Surrogate-model predictions

Pm-3m LaPb3(111) on Pm-3m YZn(100) by ML-estimated r2SCAN+rVV10 => W_sep 1.96 J m⁻²
HfN(100)/WB(112) junction by ML-estimated r2SCAN+rVV10 => W_sep 3.61 J m⁻²
Fm-3m TaN(100) on Pnnm CaBr2(010) by ML-estimated r2SCAN+rVV10 (remark: this method failed a lab check: work of separation) => W_sep 0.39 J m⁻²
P4/mbm Hf3Ge2(100) on P6/mmm YSi2(10-11) by ML-estimated r2SCAN+rVV10 => W_sep 2.6 J m⁻²
Zn(0001)/BaTe2(101) junction by ML-estimated r2SCAN+rVV10 (remark: this method failed a lab check: work of separation) => W_sep 0.99 J m⁻²
CoPt(001)/Hf(0001) junction by ML-estimated r2SCAN+rVV10 => W_sep 5.8 J m⁻²
ZnO(11-20)/TlCl(100) junction by ML-estimated r2SCAN+rVV10 => W_sep 0.47 J m⁻²
Cmce CoGe2(201) on I4/mcm Zr2Ni(211) by ML-estimated r2SCAN+rVV10 => W_sep 3.48 J m⁻²
Fm-3m TbTe(100) on Cmcm FeAl6(100) by ML-estimated r2SCAN+rVV10 => W_sep 1.08 J m⁻²
Pa(101)/BaPd(010) junction by ML-estimated r2SCAN+rVV10 => W_sep 1.82 J m⁻²
RuAl(110)/AlAs(110) junction by ML-estimated r2SCAN+rVV10 (remark: this method failed a lab check: work of separation) => W_sep 2.29 J m⁻²
Ba3V2O8(01-12)/TbNiSb(110) junction by ML-estimated r2SCAN+rVV10 => W_sep 0.91 J m⁻²
I41/a CaWO4(001) on Pnnm PtO2(010) by ML-estimated r2SCAN+rVV10 => W_sep 0.52 J m⁻²
AuSn(10-11)/WTe2(001) junction by ML-estimated r2SCAN+rVV10 => W_sep 0.58 J m⁻²
P-31c Ti6O(10-10) on Fm-3m Ag(111) by ML-estimated r2SCAN+rVV10 => W_sep 2.63 J m⁻²
Hf3Te2(001)/Bi12GeO20(100) junction by ML-estimated r2SCAN+rVV10 (remark: this method failed a lab check: work of separation) => W_sep 0.33 J m⁻²